At the ML-r2SCAN+rVV10 level, K4Ce3ScS8 [R-3m] shows a bulk modulus B of 46.9 GPa.